Output of a DFT surrogate for materials that may not exist (not calculations).

ML-r²SCAN+U run on AgFeO8Se2 (10-1) (space group C2/m, no. 12) finished: ionization energy = 7.45 eV
ML-HSE run on N2RuZn (space group P6_3mc, no. 186) finished: ε_∞ = 14.1
ML-r²SCAN+rVV10 run on non-crystalline Zn0.4In0.35Ga0.25O1.3 (remark: a learned potential made the glass) finished: E = 101 GPa
ML-r²SCAN run on Ge2Po2Sr5 (010) (space group Cmce, no. 64) finished: ionization energy = 3.49 eV
ML-r²SCAN+rVV10 run on 1L SnO in contact with Os(10-10) finished: unrelaxed separation energy per unit area = 2.38 J/m^2
ML-r²SCAN run on largely disordered SrZr gate on a-HfO2 (remark: a learned potential made the glass) finished: unrelaxed interfacial separation energy per unit area = 3.33 J/m^2
ML-r²SCAN run on C2Nb4ReSn (space group P-6m2, no. 187) finished: bulk modulus B = 216 GPa
ML-r²SCAN+rVV10 with HSE06 band edges run on Be(0001)/ZrO2(111) (baddeleyite structure) interface finished: n-type Schottky barrier height = 1.30 eV
ML-GW (G₀W₀@r²SCAN) run on AsCaCuFO4 (space group C2/c, no. 15) finished: estimated band gap E_g = 3.79 eV
ML-r²SCAN+rVV10 run on amorphous Ge4Sn70S26 (remark: a learned potential made the glass) finished: formation energy per atom = -0.05 eV atom⁻¹
ML-r²SCAN run on MgPoF6 (space group R-3) finished: shear modulus G = 20.9 GPa
ML-r²SCAN+rVV10 with HSE06 band edges run on BeLi2S4Si (space group I-4, no. 82), V(S), at the chemical potential limit most favorable to the defect (remark: further charges may be stable) finished: ΔH_f (E_F = E_VBM + E_g/2) = 2.12 eV
ML-r²SCAN on a learned potential's paths run on monoclinic BiO3Sr, strontium vacancy (V(Sr)) diffusion, ion charge: 2, path: the easiest finished: diffusion barrier = 2.09 eV
ML-r²SCAN on a learned potential's paths run on Ga2Se3 (space group Pbcn, no. 60), gallium vacancy (V(Ga)) diffusion, ion charge: 3, path: the easiest finished: diffusion barrier = 0.92 eV
ML-r²SCAN+rVV10 run on amorphous Zr74Hf14Ti12 oxynitride with 69% N (remark: a learned potential made the glass) finished: formation energy per atom = -2.28 eV atom⁻¹
ML-r²SCAN+rVV10 run on I4/mmm Bi2O2Se(112) covered by P4/nmm ZrSiSe(001) (remark: this method failed a lab check) finished: ideal work of separation (W_sep) = 0.38 J/m^2